Output of a DFT surrogate for known or invented materials (not calculations)

Q: What does ML-DFT-r2SCAN give for FeCuSi2 (iron copper silicide) (R3, no. 146)?
A: The Young's modulus is 251 GPa.

Q: What does ML-DFT-r2SCAN give for the Li-Co-Zn compound LiCoZn2 (P4/mmm, no. 123)?
A: The Young's modulus is 117 GPa.

Task: estimate the ML-DFT-PBEsol result for Zr3Mo2N6 (zirconium molybdenum nitride) (R-3m, no. 166).
Answer: Young's modulus 299 GPa

Q: What does ML-r2SCAN+rVV10 give for Ba2Sr2O3 (barium strontium oxide) (I213, no. 199)?
A: The Young's modulus is 44.6 GPa.

Task: estimate the ML-DFT-r2SCAN result for Zr4CuP5 (zirconium copper phosphide) (P2/m, no. 10).
Answer: Young's modulus 170 GPa

Task: estimate the ML-r2SCAN+rVV10 result for the Zn-W-Pd compound Zn6W5Pd (Immm, no. 71).
Answer: Young's modulus 221 GPa

Task: estimate the ML-DFT-r2SCAN result for Mn3Be2FeSi6 (C2221).
Answer: Young's modulus 348 GPa

Q: What does ML-DFT-r2SCAN give for La12Y2Al3Ni10 (Im-3)?
A: The Young's modulus is 50 GPa.